## lanthanum calcium oxyborate (space group #8), N replacing O (N_O)
ML-r²SCAN with HSE06 band edges results
remark: further charges may be stable
transition level above valence band (0/-1): 2.58 eV

## SrAg2Sn2 (space group I4/mmm)
ML-DFT-r2SCAN results
mean linear thermal expansion at 300 K: 18.1 ppm/K

## CuAu(101) on Li-ended LiAlO2(101) (γ-LiAlO2 structure)
ML-r²SCAN+rVV10 with HSE06 band edges results
electron barrier: 3.20 eV

## Fm-3m Ir(110) on F-43m NbRuSb(110)
ML-r²SCAN+rVV10 results
remark: this method failed a lab check
work of separation: 4.80 J/m²

## wurtz-stannite Ag₂CdGeS₄, Sb replacing Ge (Sb_Ge)
ML-r²SCAN with HSE06 band edges results
remark: further charges may be stable
transition level above valence band (0/-1): 1.40 eV

## GaSb₀.₃₁₂₅As₀.₆₈₇₅–Al₀.₃₁₂₅Ga₀.₆₈₇₅As₀.₄₃₇₅Sb₀.₅₆₂₅ heterointerface grown on GaSb(001)
ML-HSE06 + SOC results
remark: this method failed a lab check
electron barrier from the first layer into the second: 0.48 eV

## amorphous Ti40Zn24Ga22Ni14 oxide
ML-r²SCAN with HSE06's shift results
remark: a learned potential made the glass; this method failed a lab check
estimated Tauc gap: 4.10 eV

## Sb impurity in Ag at T = 500 K
ML-DFT-r2SCAN results
free energy of segregation to grain boundaries: -0.18 eV

## P (space group R-3m), dilute Te solute
ML-r²SCAN+rVV10 results
heat of solution from its element: 1.13 eV

## face-centered cubic platinum, dilute Al impurity
ML-DFT-r2SCAN results
heat of solution from its element: -2.96 eV

## Sr₃AlAs₃ (space group #64), Sc replacing Sr (Sc_Sr)
ML-DFT-HSE06 results
remark: further charges may be stable
transition level above valence band (+1/0): 1.48 eV

## Ta₂Ni/H-terminated diamond(111)
ML-DFT-r2SCAN results
interface energy: 1.71 J/m²

## SnTeS₄ (space group #12)
ML-r²SCAN+rVV10 results
shear modulus: 20.2 GPa

## ScS₄Ni (space group #65)
ML-DFT-r2SCAN results
shear modulus: 34.7 GPa

## Y3BiS6 (space group Ia-3), (110) surface, from the bulk band edges
ML-DFT-HSE06 results
ionization energy: 6.08 eV

## glassy As₂₁Nb₃₃Se₄₆
ML-r²SCAN+rVV10 results
remark: a learned potential made the glass
density: 5.47 g/cm³